a-HfSiO₄ with a Ba₃Rh metal gate / ML-r2SCAN (remark: a learned potential made the glass; this method failed a lab check) / gate electrode EWF: 3.6 eV